{"compound": "CaZr on amorphous HfO2", "method": "ML-DFT-r2SCAN", "remark": "a learned potential made the glass", "unrelaxed work of separation [J/m²]": 3.0}
{"compound": "a-Ta₁₀Ge₄Se₈₆", "method": "ML-r²SCAN+rVV10", "remark": "a learned potential made the glass", "density [g/cm³]": 4.7}
{"compound": "VGe2 on ZnO(000-1)", "method": "ML-DFT-r2SCAN", "interface energy [J/m²]": 0.9}
{"compound": "tungsten carbide-type MoC(101̄0)–Be(0001) interface", "method": "ML-r²SCAN+rVV10", "remark": "this method failed a lab check", "work of separation [J/m²]": 3.9}
{"compound": "monoclinic FrCuAlF₆", "space_group": "Cm", "method": "ML-DFT-HSE06", "estimated band gap [eV]": 4.7}
{"compound": "monoclinic NaYbP₂O₇", "space_group": "P2₁/c", "system": "(001) surface plane, from the bulk band edges", "method": "ML-DFT-HSE06", "ionization energy [eV]": 8.6}
{"compound": "CaIn4Te3", "space_group": "I4/mcm", "method": "ML-HSEsol", "estimated band gap [eV]": 0.0}
{"compound": "monoclinic BaReOs₃Si₄", "space_group": "Cm", "method": "ML-DFT-r2SCAN", "energy of formation [eV/atom]": -0.4}
{"compound": "tetragonal CdBe₄S₅", "space_group": "I4/m", "method": "ML-r²SCAN, quasi-harmonic to first order", "mean linear thermal expansion at 300 K by r2SCAN [10⁻⁶/K]": 12}
{"compound": "GaTi deposited on amorphous HfO₂", "method": "ML-DFT-r2SCAN", "remark": "a learned potential made the glass; this method failed a lab check", "effective work function [eV]": 3.8}
{"compound": "triclinic Y₄Ge₃O₁₂", "space_group": "P1̄", "system": "Ge interstitial (Geᵢ)", "method": "ML-DFT-HSE06", "remark": "further charges may be stable", "transition level above valence band (+1/0) [eV]": 3.9}
{"compound": "CuAsO4", "space_group": "C2/m", "system": "interstitial Cr", "method": "ML-DFT-HSE06", "remark": "further charges may be stable", "transition level above valence band (+1/0) [eV]": 1.8}